## YHf₃InGa₃Ir₁₆ [R3m, No. 160]
ML-r2SCAN results
estimated bandgap energy: 0.00 eV

## ScHfIr₄BeAl [P4/mmm, No. 123]
ML-PBEsol results
ΔEf: -0.88 eV atom⁻¹

## Ca₅Pt₂Si [I4/mcm, No. 140]
ML-r2SCAN results
unscreened plasma frequency: 2.22 eV

## (1 0 0)-oriented TiV₅Mn₆ surface [Cmmm, No. 65]
ML-r2SCAN results
DFT-r2SCAN H₂O adsorption energy: -0.88 eV

## orthorhombic CuNb₂O₆
ML-r2SCAN results
αV/3 at room temperature: 6.3 10⁻⁶/K

## SrZn₂In₅ [Immm, No. 71]
ML-r2SCAN results
ΔEf: -0.20 eV atom⁻¹

## amorphous Si55Y22Mg17La6 oxide
ML-HSE06 results
remark: a learned potential made the glass
estimated gap with tail states: 5.72 eV

## (0 1 1)-oriented GaB surface [Pnma, No. 62]
ML-RPBE results
energy of adsorption of COOH (GGA-RPBE): -0.53 eV

## I4̄2m Zr₃GeO₈ (001)/I4̄2d SiO₂ (001) stack
ML-r2SCAN+rVV10 with HSE06 band edges results
VBO (film relative to the substrate): 0.85 eV

## Ca₄B₂Si₂O₁₁ [C2, No. 5]
ML-r2SCAN results
low-frequency dielectric constant: 10.7

## (0 0 1)-oriented KTi₂Pb₂O surface [P4/mmm, No. 123]
ML-r2SCAN results
work function: 1.85 eV

## a-Si₃₂.₇Li₁.₄O₆₆
ML-r2SCAN with HSE06's shift results
remark: a learned potential made the glass; this method failed a lab check
estimated Eg (Tauc): 7.88 eV

## Cd₄Hg₅S₉ [P4₂/mnm, No. 136], S vacancy, in the growth environment that most promotes this defect
ML-r2SCAN+rVV10 with HSE06 band edges results
remark: further charges may be stable
formation energy with the Fermi level at midgap: 0.78 eV

## MnOsF₆·5H₂O [C2, No. 5]
ML-PBEsol+U results
high-frequency dielectric constant: 2.52

## CaZnCdO₃ [Pmmn, No. 59]
ML-HSE06 results
high-frequency dielectric constant: 3.92

## NdAl3N4 [Cm]
ML-r2SCANh results
low-frequency dielectric constant: 11.9

## amorphous Zr58Al28Hf14 oxide
ML-r2SCAN+rVV10 results
remark: a learned potential made the glass
formation energy per atom (E_form): -3.56 eV atom⁻¹

## (0 1 0)-oriented Cs₃NaAg₂O₂Se surface [Cmcm, No. 63]
ML-r2SCAN results
surface energy γ: 0.17 J m⁻²

## 3C-SiC (110)–ZrNi interface
ML-r2SCAN with HSE06 band edges results
remark: this method failed a lab check
Ec − EF at the interface: 0.56 eV

## Ga₂N [R3m, No. 160]
ML-r2SCAN results
ΔEf: -0.19 eV atom⁻¹

## Co₃O₄ [Fd3̄m, No. 227]
ML-r2SCAN and HSE06 results
high-frequency dielectric constant: 5.87

## ZnGa₂Te₄ [I4̄, No. 82], Cr substitutional on Zn
ML-r2SCAN+rVV10 with HSE06 band edges results
remark: further charges may be stable
charge-state transition level (0/-) referenced to the VBM: 1.05 eV

## Bi (0001)/C-terminated W₂C (110) interface
ML-r2SCAN+rVV10 results
remark: this method failed a lab check
work of separation W_sep: 1.02 J m⁻²

## Zr₃Al₂Cr₂Fe₂Si₂ [P4̄2m, No. 111]
ML-r2SCAN results
modulus of elasticity in shear: 79 GPa